| formula | symmetry | system | functional | remark | result |
|---|---|---|---|---|---|
| monolayer BiOI on TiTe2 | - | - | ML-r2SCAN+rVV10 with HSE06 band edges | this method failed a lab check | electron barrier height 0.18 eV |
| BeMg3S4(110) surface | #215 | from the bulk band edges | ML-r2SCAN meta-GGA | - | ionisation energy 6.66 eV |
| AcFeN2 | P3121 | neutral N vacancy, N-rich | ML-r2SCAN meta-GGA | - | ΔEf 2.24 eV |
| antiperovskite Sr3BiN(110) with a tetragonal yttrium disilicide (101) overlayer | - | - | ML-r2SCAN+rVV10 with HSE06 band edges | this method failed a lab check | electron barrier height 0.51 eV |
| Hf2GaO | P63/mmc | (21-30) surface | ML-r2SCAN meta-GGA | - | specific surface energy 1.51 J m⁻² |
| Si1−xSnx (x = 0.03125)/Al0.25Ga0.75As0.9375P0.0625 (substrate: Zn0.75Cd0.25Se(001)) | - | - | ML-HSE06 with spin–orbit coupling | this method failed a lab check | hole barrier from Si0.96875Sn0.03125 into Al0.25Ga0.75As0.9375P0.0625 0.14 eV |
| O2Sc | #62 | - | ML-r2SCAN meta-GGA | - | bulk modulus K 173 GPa |
| InNaTe4Zn2 | #121 | As incorporated on the Te sublattice | ML-HSE06 hybrid DFT | further charges may be stable | transition level ε(0/-1) measured from the VBM 0.49 eV |
| cubic lead sulfide (111) covered by hexagonal copper scandium oxide (10-10) | - | - | ML-r2SCAN+rVV10 | this method failed a lab check | interfacial work of separation 0.36 J m⁻² |
| As10Ce2Zr3 | #12 | - | ML-vdW-DF-cx | - | formation energy -0.95 eV per atom |
| AgBiTe2 | #62 | - | ML-r2SCAN+rVV10 | - | estimated bandgap 0.69 eV |
| Cd3HfMg4(112) surface | #123 | - | ML-r2SCAN meta-GGA | - | workfunction 3.88 eV |
| Fm-3m PbS(110) on P42/mnm NiF2(100) | - | - | ML-r2SCAN+rVV10 with HSE06 band edges | - | hole barrier from PbS into NiF2 3.41 eV |
| Be2HgTe4Zn | #166 | - | ML-r2SCANh | - | ε∞ 7.87 |
| Na7Sm8AgSe16 | R-3m | - | ML-DD-r2SCANH | 4f levels left out | estimated bandgap 2.80 eV |
| MgHgO2 | R-3m | - | ML-r2SCAN, quasi-harmonic to first order | - | average linear CTE at room temperature (r2SCAN) 10.7 ppm/°C |
| CrO6Pt2 | #162 | - | ML-r2SCAN+U | without LO-TO splitting | top zone-centre optical mode 637 cm-1 |
| CdSnF4 | P4/mmm | - | ML-r2SCAN meta-GGA | - | effective mass of electrons 0.52 m_e |
| glassy Al0.59Hf0.41O1.137N0.379 | - | - | ML-r2SCAN+rVV10 | a learned potential made the glass | density ρ 6.37 g/cc |
| crystalline Ga3La/a-HfO2 stack | - | - | ML-r2SCAN meta-GGA | a learned potential made the glass | rigid work of separation 1.99 J m⁻² |
| F6Na3O6Tl3W2 | #148 | missing O atom | ML-HSE06 hybrid DFT | further charges may be stable | transition level ε(0/-1) measured from the VBM 3.82 eV |
| GaPd6Ta(001) surface | #123 | - | ML-r2SCAN meta-GGA | - | O adsorption energy (r2SCAN) 0.32 eV |
| K8Ta3NbSe12 | P-1 | (010) surface | ML-r2SCAN+rVV10 | - | ionisation energy 3.05 eV |
| BiTe3Y | #160 | antisite Bi on the Te sublattice | ML-HSE06 hybrid DFT | further charges may be stable | transition level ε(0/-1) measured from the VBM 0.01 eV |